At the ML-DFT-r2SCAN level, C$_{15}$H$_{7}$BO$_{3}$ (P2$_{1}$, No. 4) shows a r2SCAN gap without the coupling of 2.30 eV.

According to ML-DFT-r2SCAN, Sr(VF3)(VF6)2 (P212121) has a r2SCAN gap without the coupling of 1.32 eV.